Estimated by a model fitted to DFT

HfN(100)/SnO2(100) interface
functional: ML-r²SCAN+rVV10
remark: this method failed a lab check: work of separation
work of separation per unit area: 3.5 J/m²

P63/mmc Zn(0001) on P63mc MgTe(10-10)
functional: ML-r²SCAN+rVV10
remark: this method failed a lab check: work of separation
work of separation per unit area: 0.6 J/m²

P4/mbm YB4(001) on Fd-3m Bi2Ir2O7(100)
functional: ML-r²SCAN+rVV10
work of separation per unit area: 3.6 J/m²

MnSb(10-10)/HfTe3(001) interface
functional: ML-r²SCAN+rVV10
work of separation per unit area: 0.7 J/m²

orthorhombic BaTiO3(100)/Si(110) interface
functional: ML-r²SCAN+rVV10
work of separation per unit area: 1.7 J/m²

NdHg(110)/NaScO2(10-11) interface
functional: ML-r²SCAN+rVV10
remark: this method failed a lab check: work of separation
work of separation per unit area: 1.2 J/m²

Pn-3m Cu2O(111) on Pnma BaCO3(100)
functional: ML-r²SCAN+rVV10
work of separation per unit area: 0.9 J/m²

Sc5Ge3(0001)/AlP(111)A interface
functional: ML-r²SCAN+rVV10
remark: this method failed a lab check: work of separation
work of separation per unit area: 2.4 J/m²

BaAgSb(10-12)/BaCu2Se2(001) interface
functional: ML-r²SCAN+rVV10
work of separation per unit area: 1.3 J/m²

ZrB2(11-20)/TaAs(001) interface
functional: ML-r²SCAN+rVV10
work of separation per unit area: 5 J/m²

P6/mmm TaB2(0001) on Pnma Cr3C2(001)
functional: ML-r²SCAN+rVV10
work of separation per unit area: 5.5 J/m²

Al(110)/Ba3As2O8(01-12) interface
functional: ML-r²SCAN+rVV10
remark: this method failed a lab check: work of separation
work of separation per unit area: 0.9 J/m²

Ce(111) on Zr-ended CaZrO3(010) (orthorhombic perovskite structure)
functional: ML-r²SCAN+rVV10
remark: this method failed a lab check: a work of adhesion's change between two substrates
interface separation energy: 1.7 J/m²

cubic CdS(110)/CuGaSe2(101) interface
functional: ML-r²SCAN+rVV10
work of separation per unit area: 0.5 J/m²

CuAl2(110)/AsS2(100) interface
functional: ML-r²SCAN+rVV10
remark: this method failed a lab check: work of separation
work of separation per unit area: 1.3 J/m²

BaAg5(11-21)/MoGe2(101) interface
functional: ML-r²SCAN+rVV10
work of separation per unit area: 1.9 J/m²